| Compound | Functional | Remark | Modulus of elasticity [GPa] |
|---|---|---|---|
| a-Te0.84Sb0.11Si0.05 | ML-r2SCAN+rVV10 | a learned potential made the glass | 19 |
| amorphous B44K39Na17 oxide | ML-r2SCAN+rVV10 | a learned potential made the glass | 30 |
| amorphous W0.67Ni0.16Al0.1Ti0.07 alloy | ML-r²SCAN | a learned potential made the glass; the modulus is about 15% above a fully relaxed glass's | 195 |
| amorphous W0.59B0.23Ta0.18 alloy | ML-r²SCAN | a learned potential made the glass; the modulus is about 15% above a fully relaxed glass's | 258 |
| amorphous Ta61W21Se18 oxide | ML-r2SCAN+rVV10 | a learned potential made the glass | 66 |
| a-Te0.85Sr0.15Ox | ML-r2SCAN+rVV10 | a learned potential made the glass | 42 |
| amorphous Zr0.72Nb0.14P0.1Al0.04 alloy | ML-r²SCAN | a learned potential made the glass; the modulus is about 15% above a fully relaxed glass's | 90 |
| amorphous Hf52Al26Si18Ta4 oxide | ML-r2SCAN+rVV10 | a learned potential made the glass | 129 |
| amorphous aluminum silicon calcium oxynitride (Al0.4Si0.32Ca0.28O0.96N0.373) | ML-r2SCAN+rVV10 | a learned potential made the glass | 118 |
| a-W0.78Ba0.15Sc0.07Ox | ML-r2SCAN+rVV10 | a learned potential made the glass | 36 |
| amorphous W0.79Si0.15Ti0.06 alloy | ML-r²SCAN | a learned potential made the glass; the modulus is about 15% above a fully relaxed glass's | 226 |
| amorphous Al43Co32Si25 oxide | ML-r2SCAN+rVV10 | a learned potential made the glass | 105 |
| amorphous Hf0.88Ge0.12 alloy | ML-r2SCAN+rVV10 | a learned potential made the glass | 102 |
| a-GeSnSiOx (Ge:Sn:Si = 53:29:18) | ML-r2SCAN+rVV10 | a learned potential made the glass | 64 |
| a-Hf0.78Nb0.16Al0.06Ox | ML-r2SCAN+rVV10 | a learned potential made the glass | 140 |
| a-In0.87Sn0.07Ti0.06Ox | ML-r2SCAN+rVV10 | a learned potential made the glass | 110 |
| amorphous Fe55Al32C13 | ML-r²SCAN | a learned potential made the glass; the modulus is about 15% above a fully relaxed glass's | 148 |
| amorphous Ag15Ga7Te78 | ML-r2SCAN+rVV10 | a learned potential made the glass | 27 |
| a-Al0.45Zr0.35Ga0.2Ox | ML-r2SCAN+rVV10 | a learned potential made the glass | 138 |
| amorphous Hf57Mg38Ni5 oxide | ML-r2SCAN+rVV10 | a learned potential made the glass | 142 |
| a-Al0.57Ti0.27La0.16Ox | ML-r2SCAN+rVV10 | a learned potential made the glass | 123 |
| amorphous Co0.78Hf0.22 alloy | ML-r²SCAN | a learned potential made the glass; the modulus is about 15% above a fully relaxed glass's | 145 |
| amorphous C27Y44H21Ni8 at 2.098 g/cm³ | ML-r2SCAN+rVV10 | a learned potential made the glass | 75 |
| a-Ti0.72Pb0.28Ox | ML-r2SCAN+rVV10 | a learned potential made the glass | 78 |